Learned estimates of DFT results

When a Ga2Te2Se(100) slab (space group Imm2) is calculated with ML-r2SCAN+rVV10, the surface energy is 0.49 J/m2.